Q: What does ML-r2SCAN+rVV10 with HSE06 band edges give for a VN (100) contact on Cu₃VSe₄ (110) (remark: this method failed a lab check)?
A: The ΦBn is 0.74 eV.

Q: What does ML-r2SCAN+rVV10 with HSE06 band edges give for a NiSb (10-10) contact on Gd₃GaO₆ (110) (remark: this method failed a lab check; 4f levels left out)?
A: The ΦBn is 2.47 eV.

Q: What does ML-r2SCAN+rVV10 with HSE06 band edges give for a LaRu₂ (110) contact on In₄Sn₃O₁₂ (001) (remark: this method failed a lab check)?
A: The ΦBn is -0.62 eV.

Q: What does ML-r2SCAN+rVV10 with HSE06 band edges give for a PtSb (10-11) contact on SrZrN₂ (10-14) (remark: this method failed a lab check)?
A: The ΦBn is 0.16 eV.

Q: What does ML-r2SCAN+rVV10 with HSE06 band edges give for a TiSi₂ (001) (Cmcm) contact on LiCoO₂ (10-14) (remark: this method failed a lab check)?
A: The ΦBn is 1.54 eV.

Q: What does ML-r2SCAN+rVV10 with HSE06 band edges give for a Ru (10-10) contact on Sm₂O₂Se (01-11) (remark: this method failed a lab check; 4f levels left out)?
A: The ΦBn is 1.34 eV.

Task: estimate the ML-r2SCAN+rVV10 with HSE06 band edges result for Pm-3m Ni3Si(100) on F-43m BAs(110) (remark: this method failed a lab check).
Answer: ΦBn 1.31 eV

Q: What does ML-r2SCAN+rVV10 with HSE06 band edges give for a CrB (010) contact on ZrSe₂ (0001) (remark: this method failed a lab check)?
A: The ΦBn is 0.15 eV.

Q: What does ML-r2SCAN+rVV10 with HSE06 band edges give for a ScB₁₂ (100) contact on ZnAl₂S₄ (100) (remark: this method failed a lab check)?
A: The ΦBn is 1.03 eV.

Q: What does ML-r2SCAN+rVV10 with HSE06 band edges give for a Ti₃Al (0001) contact on LaYO₃ (100) (remark: this method failed a lab check)?
A: The ΦBn is 1.68 eV.

Q: What does ML-r2SCAN+rVV10 with HSE06 band edges give for a ThN (100) contact on HfS₃ (001) (remark: this method failed a lab check)?
A: The ΦBn is 0.20 eV.

Q: What does ML-r2SCAN+rVV10 with HSE06 band edges give for an Ag (100) contact on RbCl (110) (remark: this method failed a lab check)?
A: The ΦBn is 2.36 eV.

Q: What does ML-r2SCAN+rVV10 with HSE06 band edges give for a hexagonal NbN (10-10) contact on MgGeN₂ (100) (remark: this method failed a lab check)?
A: The ΦBn is 2.12 eV.

Q: What does ML-r2SCAN+rVV10 with HSE06 band edges give for a NiAl (110) contact on InGaSb₂ (100) [zincblende (110)] (remark: this method failed a lab check)?
A: The ΦBn is -0.18 eV.

Q: What does ML-r2SCAN+rVV10 with HSE06 band edges give for Pbcn FeAl3Si2(001) on Pmn21 Cu2ZnSiS4(110) (remark: this method failed a lab check)?
A: The ΦBn is 1.44 eV.

Q: What does ML-r2SCAN+rVV10 with HSE06 band edges give for a MoGe₂ (001) contact on Cu₃VS₄ (110) (remark: this method failed a lab check)?
A: The ΦBn is 0.82 eV.